According to ML-r²SCAN, La4Pd5Cu2 [P2/m] has an estimated band gap of 0.0 eV.
At the ML-r2SCAN+rVV10 level, ErGdCI₂ [#156] shows an electron effective mass of 0.5 electron masses.
At the ML-r²SCAN level, the neutral N vacancy (VN) in CoSr₂AsN [#123] (N-rich) shows a formation energy of 2.8 eV.
According to ML-r²SCAN, the (101) surface of SrGaInO4 [I212121] has an ionization energy of 5.1 eV.